Surrogate-model predictions

compound  space group  case  method  remark  result
monoclinic HfO2  P21/c  sodium at a hafnium site next to a tin atom occupying a hafnium site  estimated HSE06  -  binding energy of the complex formed via Na_Hf(-3) + Sn_Hf(0) → Na_Hf–Sn_Hf(-3) 0.18 eV
4H-SiC  -  Bi at a site normally held by Si adjacent to the O-on-C substitution  estimated HSE06  -  binding energy associated with Bi_Si(+1) + O_C(+2) → Bi_Si–O_C(+3) -0.92 eV
θ-Al2O3  -  nearest-neighbor pair of a Se_O substitution and lanthanum replacing an aluminum atom  ML-HSE06  shallow levels aren't counted  thermodynamic charge transition level (+4/+3) from the valence band 0.31 eV
monoclinic ZrO2  -  one C atom in an interstitial position paired with the Mg_Zr substitutional defect at nearest-neighbour distance  ML-estimated HSE06  shallow levels aren't counted  thermodynamic charge transition level (+2/-1) from the valence band 3.35 eV
hexagonal La2O3  -  interstitial Co next to interstitial La  surrogate HSE06  shallow levels aren't counted  transition level above valence band (+2/+1) 4.34 eV